Estimates, from a fitted model

For each compound: ML-estimated thermal conductivity [W/(m K)]; ML-estimated highest optical phonon frequency [cm-1]; ML-estimated linear thermal expansion coefficient [10⁻⁶/K]; ML-estimated volume per atom [Å³]
In8SbAs7: 8, 220, 4.8, 28.7
NiAsSe3: 2.9, 300, 14.0, 21.3
Zn2Si: 9, 260, 13.6, 17.36
LiBrO3: 1.4, 820, 43.2, 13.27
Hf3Zr3Sb4: 6.7, 240, 9.9, 22.0
SbSn7: 26, 140, 18.4, 28.0
Cu3NbS3.9Te0.1: 3.6, 430, 11.5, 20.5
CuCr0.7Sn1.3S4: 1.2, 380, 11.0, 19.44